A fitted model's guesses for materials that may not exist (not first-principles results).

| crystal | symmetry | system | theory | result |
|---|---|---|---|---|
| tetragonal AgZn$_{2}$ScSe$_{4}$ | I-4 | temperature: 300 | ML-DFT (r2SCAN) | average LTC at 300 K excluding isotope scattering, from r2SCAN Boltzmann transport calculations 1.43 W/(m K) |
| tetragonal RbIO$_{3}$ | I4cm | temperature: 300 | ML-DFT (r2SCAN) | average LTC at 300 K excluding isotope scattering, from r2SCAN Boltzmann transport calculations 0.94 W/(m K) |
| orthorhombic NaSr$_{3}$Br$_{3}$Cl$_{8}$ | Pnma | - | ML-DFT (r2SCAN) | average LTC at 300 K excluding isotope scattering, from r2SCAN Boltzmann transport calculations 0.56 W/(m K) |
| orthorhombic Al$_{2}$Ga$_{3}$N$_{3}$S$_{3}$ | Pmm2 | evaluated at temperature T = 300 K | ML-DFT (r2SCAN) | lattice contribution to thermal conductivity in the isotopically pure limit 43 W/(m K) |
| CdBeS2 | Pna21 | at 300 K | ML-DFT (r2SCAN) | lattice contribution to thermal conductivity in the isotopically pure limit 8.1 W/(m K) |
| KSrAs | P-62m | - | ML-DFT (r2SCAN) | average LTC at 300 K excluding isotope scattering, from r2SCAN Boltzmann transport calculations 1.41 W/(m K) |
| cubic Ra$_{2}$FeSbO$_{6}$ | Fm-3m | evaluated at temperature T = 300 K | ML-r2SCAN+U | lattice contribution to thermal conductivity in the isotopically pure limit 6.4 W/(m K) |
| trigonal GaGe$_{2}$SbS$_{6}$ | P312 | - | ML-r2SCAN+rVV10 | average LTC at 300 K excluding isotope scattering, from r2SCAN Boltzmann transport calculations 2.50 W/(m K) |
| Ca2Sn3O8 | C2/m | - | ML-DFT (r2SCAN) | average LTC at 300 K excluding isotope scattering, from r2SCAN Boltzmann transport calculations 11.0 W/(m K) |
| Bi3GaSn2Se8 | P21/m | at 300 K | ML-r2SCAN+rVV10 | lattice contribution to thermal conductivity in the isotopically pure limit 0.75 W/(m K) |
| monoclinic TlCaO$_{2}$Cl | P2$_{1}$/m | temperature: 300 | ML-DFT (r2SCAN) | average LTC at 300 K excluding isotope scattering, from r2SCAN Boltzmann transport calculations 2.77 W/(m K) |
| orthorhombic MgZn$_{2}$Se$_{3}$ | Cmc2$_{1}$ | temperature: 300 | ML-r2SCAN+rVV10 | average LTC at 300 K excluding isotope scattering, from r2SCAN Boltzmann transport calculations 12.1 W/(m K) |